Estimated by a model fitted to DFT

sapphire (Al2O3), F_i defect directly beside the Cu_Al substitutional defect
functional: ML-HSE06
reaction energy gain for Cu_Al(0) + F_i(+1) → Cu_Al–F_i(+1): 0.83 eV

Si-I, nearest-neighbour pair of the C-on-Si substitution and one Si atom in an interstitial position
functional: ML-HSE06
stabilization energy of the pair in C_Si(0) + Si_i(-1) → C_Si–Si_i(-1): 1.48 eV

3C-SiC, N_C substitution paired with an extra, interstitial Cl atom
functional: ML-predicted HSE06
fixed-charge binding energy for N_C(+1) + Cl_i(-1) → N_C–Cl_i(0): 1.12 eV

monoclinic HfO2, first-neighbour pair formed by the Hf vacancy and the Ba_Hf substitutional defect
functional: surrogate HSE06
neutral binding energy: 2.66 eV

zinc-blende GaP (F-43m), Cl on the P sublattice and O at a site normally held by P on neighbouring sites
functional: surrogate HSE06
binding energy (positive if they attract) (Cl_P(+1) + O_P(-1) → Cl_P–O_P(0)): 1.05 eV

w-AlN, complex of one Cl atom in place of a host N atom and Nb occupying one Al site at nearest-neighbour separation
functional: ML-estimated HSE06
charge-conserving binding energy for Cl_N(+2) + Nb_Al(0) → Cl_N–Nb_Al(+2): 0.69 eV

α-quartz SiO2, Cr atom at an interstitial site beside an As atom occupying a Si site
functional: surrogate HSE06
binding energy, neutral complex from neutral partners: 2.95 eV

wurtzite GaN, I occupying one N site and C occupying one N site side by side
functional: ML-HSE06
reaction energy gain for C_N(-1) + I_N(+2) → C_N–I_N(+1): 1.06 eV